crystal, theory, remark, formation energy E_f [eV/atom]
glassy Ge-O-N (N/(N+O) = 0.2), ML-r2SCAN meta-GGA, a learned potential made the glass, -1.74
"glassy Ge–Sb–Se (37 at.% Ge, 9 at.% Sb and 54 at.% Se)", ML-r²SCAN+D3, a learned potential made the glass, -0.14
amorphous Si79Mg21 oxynitride with 7% N, ML-r2SCAN meta-GGA, a learned potential made the glass, -2.75
amorphous Si76Ta24 oxide, ML-r2SCAN meta-GGA, a learned potential made the glass, -2.93